ML estimates for known or invented materials (not first-principles results).

formula & symmetry & system & method & remark & (+1/0) donor level above the valence band [eV] \\
\hline
ZnAlTe2 & Ibam & Cu on Al's site & ML-DD-RSH-CAM & further charges may be stable & 0.07 \\
Ag3Cu3P2S8 & P1 & Sr on Ag's site & ML-r2SCAN with HSE06 band edges & further charges may be stable & 2.03 \\
tetragonal titanium(IV) oxide & P4$_2$/mnm, tetragonal & Nb substituting for Ti & ML-r2SCAN with HSE06 band edges & further charges may be stable & 3.12 \\
hexagonal magnesium silicon nitride & P6$_3$/mmc, hexagonal & N vacancy defect & ML-HSE06 & further charges may be stable & 4.03 \\
AlSiP & P3m1 & Se on P's site & ML-DD-RSH-CAM & further charges may be stable & 1.70 \\
monoclinic Sb$_2$AsS$_2$ & C2/m, monoclinic & F substituting for S & ML-HSE06 & further charges may be stable & 0.64 \\
Ge5Si11 & P1 & Cr on Ge's site & ML-HSE06 & further charges may be stable & 0.01 \\
orthorhombic BAsS$_4$ & I222, orthorhombic & Si substituting for B & ML-r2SCAN+rVV10 with HSE06 band edges & further charges may be stable & 1.78 \\
tetragonal cadmium germanium diphosphide & I$\bar{4}$2d, tetragonal & Sb substituting for Ge & ML-HSE06 & further charges may be stable & 1.50 \\
BaPdF6 & R-3m & interstitial Ba & ML-r2SCAN with HSE06 band edges & further charges may be stable & 2.91 \\
orthorhombic Ag$_3$NbTe$_2$S$_2$ & Cmm2, orthorhombic & F substituting for Te & ML-r2SCAN+rVV10 with HSE06 band edges & further charges may be stable & 0.99 \\
orthorhombic BaCuScTe$_2$Se & Cmcm, orthorhombic & As substituting for Se & ML-r2SCAN+rVV10 with HSE06 band edges & further charges may be stable & 0.01 \\
monoclinic RuPS & P2$_1$/c, monoclinic & Cl substituting for S & ML-DD-RSH-CAM & further charges may be stable & 0.51 \\
triclinic KAlH$_4$P$_4$O$_{14}$ & P$\bar{1}$, triclinic & Al-on-H antisite defect & ML-HSE06 & further charges may be stable & 3.34 \\
triclinic C$_6$N$_3$S$_2$F$_8$ & P$\bar{1}$, triclinic & S vacancy defect & ML-DD-RSH-CAM & further charges may be stable & 0.91 \\
cubic ordered In$_{0.875}$Ga$_{0.125}$P & F$\bar{4}$3m, cubic & O substituting for P & ML-HSE06 & further charges may be stable & 1.25 \\
rhombohedral NaSmSe$_2$ (sodium samarium selenide) & R$\bar{3}$m, rhombohedral & Zr substituting for Sm & ML-HSE06 & further charges may be stable; 4f levels left out & 2.08 \\
triclinic Y$_3$CuO$_6$ (yttrium copper oxide) & P$\bar{1}$, triclinic & F substituting for O & ML-HSE06 & further charges may be stable & 0.94 \\
NaPbB5O9 & P21/c & Br on O's site & ML-r2SCAN with HSE06 band edges & further charges may be stable & 4.28 \\
rhombohedral SrSnF$_6$ (strontium tin fluoride) & R$\bar{3}$, rhombohedral & F vacancy defect & ML-HSE06 & further charges may be stable & 5.56 \\
Ag2ZnSnS4 & I-42m & Bi on Zn's site & ML-DD-RSH-CAM & further charges may be stable & 1.51 \\
rhombohedral Dy$_6$WO$_{12}$ (dysprosium tungsten oxide) & R$\bar{3}$, rhombohedral & H interstitial defect & ML-r2SCAN with HSE06 band edges & further charges may be stable; 4f levels left out & 3.42 \\
monoclinic MgP$_3$Te & P2$_1$, monoclinic & Tl substituting for Mg & ML-HSE06 & further charges may be stable & 0.43 \\
monoclinic lithium orthoantimonate & P2/c, monoclinic & W substituting for Sb & ML-r2SCAN with HSE06 band edges & further charges may be stable & 3.87 \\